MgSb2 (P43212) | ML-DFT-r2SCAN | valence-band hole effective mass: 0.9 mₑ
SrMg5Al2 (#71), (001) face | ML-DFT-r2SCAN | r2SCAN-calculated hydrogen adsorption energy ΔE_H: -0.5 eV
Ni2Ge contact on O-terminated diamond(111) | ML-r2SCAN with HSE06 band edges (remark: this method failed a lab check) | n-type barrier height: 3.9 eV
NdPt2(110) on a MgTe2O5(010) substrate | ML-r2SCAN+rVV10 with HSE06 band edges (remark: this method failed a lab check; 4f levels left out) | n-type barrier height: 1.4 eV
Hg5ZnS6 (#5), (100) face | ML-DFT-r2SCAN | surface energy: 0.2 J m⁻²
YbNi2Ge2 (#139) | ML-DFT-r2SCAN | Drude plasma energy ħΩ_p: 4.4 eV
Pd3Pt (#223), (100) face | ML-r2SCAN+rVV10 | vacuum work function: 5.2 eV
amorphous tellurium hafnium oxide (Te0.9Hf0.1O2) | ML-r2SCAN with HSE06's shift (remark: a learned potential made the glass; this method failed a lab check) | predicted Tauc gap: 3.6 eV
amorphous Si–As–Se–S (4 at.% Si, 8 at.% As, 59 at.% Se and 29 at.% S) | ML-r2SCAN+D3 (remark: a learned potential made the glass) | energy of formation (E_form): 0.0 eV per atom
Cs2MnH6 (R-3m) | ML-r2SCAN+rVV10 | predicted Eg: 3.2 eV
YF3(001) covered by Pb(001) | ML-r2SCAN+rVV10 with HSE06 band edges | n-type barrier height: 4.2 eV
LiTaTeO6 (R3) | ML-DFT-r2SCAN | electron effective mass m*: 0.7 mₑ
CsSc2Cl7 (Cmmm) | ML-DFT-r2SCAN | electron effective mass m*: 2.1 mₑ
RhPt2Si6 (P-3m1) | ML-DFT-r2SCAN | B0: 171 GPa
monolayer GeS on MoSi2(110) | ML-r2SCAN+rVV10 with HSE06 band edges (remark: this method failed a lab check) | n-type barrier height: 0.9 eV
Li4DyV3H6O12F4 (P-1), (-212) surface, from the bulk band edges | ML-r2SCAN+rVV10 (remark: 4f levels left out) | IP: 7.6 eV
Be7HgPo6Te2 (C2), (101) surface | ML-r2SCAN+rVV10 | surface energy: 0.5 J m⁻²
In0.125Ga0.875As/GaP interface, strained to Ge (110) | ML-HSE06 + SOC (remark: this method failed a lab check) | band offset VBM(first layer) − VBM(second layer): 0.4 eV
Ge3MoO6 (#2) | ML-r2SCAN+U | predicted Eg: 2.1 eV
K6BaI8 (Pmm2) | ML-DFT-r2SCAN | high-frequency dielectric constant ε∞ (r2SCAN): 2.8
Rb2Ag4S3 (#12) | ML-DFT-r2SCAN | electron effective mass m*: 0.26 mₑ
Sc6Ag2Se (#14), (10-2) face | ML-r2SCAN+rVV10 | vacuum work function: 3.5 eV
Y6Al2CN (Fm-3m) | ML-DFT-r2SCAN | shear modulus: 71 GPa
Na3Au (#221), (110) face | ML-DFT-r2SCAN | vacuum work function: 2.5 eV